Crystal & Method & Remark & Formation energy [eV/atom] \\
\hline
melt-quenched amorphous Sb$_{0.23}$Te$_{0.77}$ & ML-r2SCAN+D3 & a learned potential made the glass & 0.04 \\
melt-quenched amorphous SiYO$_{x}$N$_{y}$ (Si:Y = 91:9, O:N = 88:12) & ML-DFT (r2SCAN) & a learned potential made the glass & -2.71 \\
melt-quenched amorphous Al$_{0.69}$La$_{0.31}$O$_{1.5}$ & ML-DFT (r2SCAN) & a learned potential made the glass & -3.32 \\
melt-quenched amorphous SiTiAlO$_{x}$N$_{y}$ (Si:Ti:Al = 68:22:10, O:N = 88:12) & ML-DFT (r2SCAN) & a learned potential made the glass & -2.70 \\
melt-quenched amorphous Ge$_{0.25}$Si$_{0.19}$Te$_{0.28}$Se$_{0.28}$ & ML-r2SCAN+D3 & a learned potential made the glass & -0.08 \\
amorphous Ge15Ga5Te60S20 & ML-r2SCAN+D3 & a learned potential made the glass & -0.07 \\
melt-quenched amorphous Ti$_{0.54}$Al$_{0.36}$Si$_{0.1}$O$_{1.82}$ & ML-DFT (r2SCAN) & a learned potential made the glass & -2.98 \\
melt-quenched amorphous SiAlTiO$_{x}$N$_{y}$ (Si:Al:Ti = 67:29:4, O:N = 74:26) & ML-DFT (r2SCAN) & a learned potential made the glass & -2.41 \\